Machine-learning estimates, not calculations

According to surrogate r²SCAN+rVV10, RuO2(110) with a Pd13Te3(100) overlayer has a work per unit area to separate the interface into two free surfaces of 2.05 J m⁻².
According to surrogate r²SCAN+rVV10, Ga2S3(010) with a ScSe(100) overlayer (remark: this method failed a lab check: work of separation) has a work per unit area to separate the interface into two free surfaces of 0.84 J m⁻².
At the surrogate r²SCAN+rVV10 level, CdO(100) with a SiO2(100) (P4_12_12) overlayer shows a work per unit area to separate the interface into two free surfaces of 2.09 J m⁻².
At the surrogate r²SCAN+rVV10 level, Al(001) on MgGa2O4(001) (spinel structure) (remark: this method failed a lab check: a work of adhesion's change between two substrates) shows a reversible work per unit area to separate the interface into two free surfaces of 0.68 J m⁻².
According to surrogate r²SCAN+rVV10, Ccce AuSn4(110) on F-43m GaN(110) (remark: this method failed a lab check: work of separation) has a work per unit area to separate the interface into two free surfaces of 1.31 J m⁻².
According to surrogate r²SCAN+rVV10, Zn(0001) deposited on B-terminated Ta2B(001) (remark: this method has passed no lab check, and failed one on pairs that react) has a reversible work per unit area to separate the interface into two free surfaces of 2.32 J m⁻².
At the surrogate r²SCAN+rVV10 level, Pd(001) deposited on BeAl2O4(101) (remark: this method failed a lab check: a work of adhesion's change between two substrates) shows a reversible work per unit area to separate the interface into two free surfaces of 1.52 J m⁻².
At the surrogate r²SCAN+rVV10 level, TeO2(110) with a LaNbO4(22-1) overlayer shows a work per unit area to separate the interface into two free surfaces of 1.07 J m⁻².
According to surrogate r²SCAN+rVV10, TiO(20-1) with a LiZn(100) overlayer has a work per unit area to separate the interface into two free surfaces of 2.02 J m⁻².
At the surrogate r²SCAN+rVV10 level, AlGaN2(100) [wurtzite (11-20)] with a CeO2(110) overlayer shows a work per unit area to separate the interface into two free surfaces of 1.83 J m⁻².
At the surrogate r²SCAN+rVV10 level, MgPd(110) with a Pd4S(100) overlayer shows a work per unit area to separate the interface into two free surfaces of 3.19 J m⁻².
At the surrogate r²SCAN+rVV10 level, CuScO2(11-22) with a Ti3AlN(110) overlayer (remark: this method failed a lab check: work of separation) shows a work per unit area to separate the interface into two free surfaces of 3.57 J m⁻².